Properties predicted by machine learning:

Calculations on Hf on Si's site in Si3N4 (space group P63/m) with ML-HSE06 (remark: further charges may be stable) yield a (0/-1) charge transition level above the VBM of 4.86 eV.
With ML-DD-RSH-CAM, we obtain for Se on In's site in In2GeSe (space group I-42d) (remark: further charges may be stable) a (0/-1) charge transition level above the VBM of 0.43 eV.
With ML-r2SCAN with HSE06 band edges, we obtain for a Tl-on-Se antisite defect in Tl₂Se₃ (dithallium triselenide) (space group #9) (remark: further charges may be stable) a (0/-1) charge transition level above the VBM of 0.87 eV.
Calculations on Pd replacing Ti in TiO₂ (titanium(IV) oxide) (space group #14) with ML-PBE0 (remark: further charges may be stable) yield a (0/-1) charge transition level above the VBM of 2.28 eV.
With ML-r2SCAN with HSE06 band edges, we obtain for Li on Sr's site in Sr2Sn (space group Pnma) (remark: further charges may be stable) a (0/-1) charge transition level above the VBM of 0.00 eV.
With ML-r2SCAN with HSE06 band edges, we obtain for a vanadium-on-Lu antisite defect in LuVO₄ (lutetium vanadate) (space group #63) (remark: further charges may be stable) a (0/-1) charge transition level above the VBM of 3.97 eV.
Calculations on a missing As atom in BaSn₂As₂ (space group #105) with ML-r2SCAN+rVV10 with HSE06 band edges (remark: further charges may be stable) yield a (0/-1) charge transition level above the VBM of 0.28 eV.
Calculations on an Ag-on-In antisite defect in AgInSe₂ (AISe) (space group #122) with ML-HSE06 (remark: further charges may be stable) yield a (0/-1) charge transition level above the VBM of 0.27 eV.